Learned estimates of DFT results for materials that may not exist

At the ML-r²SCAN level, amorphous Sb48Al39La13 oxide (remark: a learned potential made the glass) shows an estimated Eg (with band tails) of 3.0 eV. According to ML-r²SCAN, a dilute Al solute in Os (P63/mmc) has an enthalpy of dissolution of the solute from its elemental form of 0.0 eV. According to ML-r2SCAN+rVV10, the 1L-PtS2/NbS2 interface has an unrelaxed W_sep of 0.3 J/m^2. According to ML-r²SCAN, hexagonal Yb5Pb3 (P6_3/mcm, hexagonal) has a B0 of 41 GPa. According to ML-r2SCAN+rVV10 with HSE06 band edges, Tl(0001) on ThO2(110) (fluorite structure) has an electron barrier height of 3.0 eV. At the ML-r2SCAN+rVV10 level, Zn5TeSe4 (Pnma) shows an estimated band gap of 1.6 eV. According to ML-r2SCAN+rVV10, Pt(001)/Y2O3(110) (remark: this method failed a lab check) has a work of separation of 1.8 J/m^2. At the ML-r2SCAN+rVV10 level, the 1L-SnO/ZrSiTe interface shows an unrelaxed W_sep of 0.4 J/m^2.